Output of a DFT surrogate (not calculations)

ML-r2SCAN+U gives Mg3WO6 (magnesium tungsten oxide) (space group R-3, rhombohedral) an estimated band gap of 3.8 eV.

ML-HSE06 predicts that Fr2TlNiF6 (francium thallium nickel fluoride) (space group I4/mmm, tetragonal) has an estimated band gap of 2.1 eV.

ML-r²SCAN predicts that the (001) surface plane of Ti3PbC (titanium lead carbide) (space group Cmcm, orthorhombic) has a surface energy of 1.7 J/m².

ML-r2SCAN with HSE06 band edges gives N on S's site in MgZnS2 (space group P-4m2) (remark: further charges may be stable) a transition level above valence band (0/-1) of 1.0 eV.